Estimates for ideal, clean interfaces

compound & functional & remark & result \\
\hline
R-3m PtCoO2(0001) on I-42d SiO2(101) & ML-r2SCAN+rVV10 & this method failed a lab check: work of separation & interface separation energy 2.8 J m⁻² \\
I-43d Cu15Si4(110) on P6422 TaSi2(10-10) & ML-r2SCAN+rVV10 & - & interface separation energy 3.73 J m⁻² \\
Fm-3m Al(100) on a Pm-3m YbHg(110) substrate & ML-r2SCAN+rVV10 & - & interface separation energy 1.99 J m⁻² \\
Ga(010) bonded to Mo2B(101) & ML-r2SCAN+rVV10 & this method has passed no lab check, and failed one on pairs that react & work of interfacial separation per unit area 3.56 J m⁻² \\